Estimates, from a fitted model

compound | ML-estimated energy gap [electron volts]
Bi3SbSe4Br4 1.59
Cs2AgBiBr5.9I0.1 2.16
Eu0.85Ca0.15O 1.21
Sn7In3K3O20 3.51
PbK4Cl6 4.34
Ca0.097Zn0.5Mg0.003Fe2Cu0.4O4 1.76
K3WO4F 5.05
Sr1.88Ca0.12TiO4 3.52
Ge0.4Si0.6AsSe 1.64
SnBeN2 2.64
SmTb2Cs3Te6 (No. 12) 2.03
Br20Cs6MnSb4 2.35
VCsAsPS7 1.64
Li2ZnGe0.9Sn0.1Se4 2.02
Bi1.12Sb0.88Te3 0.15
Bi2Se2.5O0.5 0.43
Nb2Cu4Se11 1.57
Sc0.93I0.07N0.86O0.13 2.42
NiAl2F8 5.95
Ni3B10Br2O17 3.94
Ca4B4MoO13 3.57
ZnSb2Br2O3 3.19
Mg0.08Ba0.92ZnSO 3.82
Br6Cl6Cs2SnYb2 2.64